Machine-learning estimates, not calculations

- bixbyite Y2O3, Be_i-N_i complex: ML-HSE06 fixed-charge binding energy (q = 0) 2.14 eV
- zinc-blende InP, substitutional Ga on the In sublattice beside a F_P substitution: ML-predicted HSE06 binding energy, neutral complex from neutral partners 0.44 eV
- rutile SnO2, Al_Sn-Cu_i pair: ML-predicted HSE06 (remark: shallow levels aren't counted) +2/+1 level below the conduction band minimum 2.22 eV
- wurtzite AlN in P63mc, Sn occupying one Al site as a nearest neighbour of C on the Al sublattice: estimated HSE06 (remark: shallow levels aren't counted) thermodynamic +1/0 level above the valence band 3.38 eV
- zircon-type HfSiO4, H interstitial and the W_Si substitutional defect side by side: ML-predicted HSE06 (remark: shallow levels aren't counted) -2/-3 level, VBM-referenced 6.74 eV
- tungstenite (WS2) in P63/mmc, complex of Ca on the W site and N at a S site: estimated HSE06 energy gain upon Ca_W(0) + N_S(0) → Ca_W–N_S(0) 0.77 eV
- HfZrO4 in Pc, Al_Zr-W_Hf pair, an ordered alloy: ML-estimated HSE06 (remark: shallow levels aren't counted) ε(0/-1) measured down from the conduction band edge 1.84 eV
- wurtzite GaN, interstitial Ga next to interstitial Li: estimated HSE06 binding energy in the neutral charge state 0.39 eV
- wurtzite BeO, N-on-O substitution directly beside an interstitial Cu atom: surrogate HSE06 charge-neutral pair binding energy 6.48 eV
- SiC in P63mc, vacancy-mediated F diffusion, 4H, on Si's site, paired with a vacancy of Si, charge +1: estimated r2SCAN hopping barrier for long-range diffusion 6.62 eV
- diamond cubic Si in Fd-3m, Cl-on-Si substitution as a nearest neighbour of the As_Si substitutional defect: surrogate HSE06 (remark: shallow levels aren't counted) +2/+1 charge-state transition energy above the VBM 0.49 eV
- α-quartz SiO2 in P3221, substitutional P on the O sublattice next to S on the O site: surrogate HSE06 (remark: shallow levels aren't counted) 0/-1 transition level relative to the CBM (downward) 3.6 eV